{"compound": "orthorhombic Ti3B4 (001) contact to tetragonal Ca2ZnN2 (001)", "method": "ML-r2SCAN+rVV10 with HSE06 band edges", "remark": "this method failed a lab check", "electron barrier [eV]": 0.30}
{"compound": "Rb2Hg3Te4", "space_group": "#60", "method": "ML-DFT-HSE06", "estimated band gap [eV]": 1.75}
{"compound": "NiTa on amorphous ZrO2", "method": "ML-DFT-r2SCAN", "remark": "a learned potential made the glass", "unrelaxed work of separation [J/m²]": 3.22}
{"compound": "zinc (0001) coating on yttrium orthosilicate (001) (X2 oxyorthosilicate type)", "method": "ML-r2SCAN+rVV10 with HSE06 band edges", "electron barrier [eV]": 3.01}
{"compound": "K9BaCa9Sc2", "space_group": "#187", "method": "ML-r2SCAN, from the Fermi surface", "mean plasma frequency [eV]": 1.79}
{"compound": "Ga2SeO6", "space_group": "#136", "system": "(110) surface", "method": "ML-r2SCAN+rVV10", "ionization potential [eV]": 7.97}
{"compound": "Sr2YSc3O8", "space_group": "#123", "method": "ML-r2SCAN+U", "estimated band gap [eV]": 2.93}
{"compound": "P3O2Te4", "space_group": "#12", "method": "ML-DFT-HSE06", "estimated band gap [eV]": 0.00}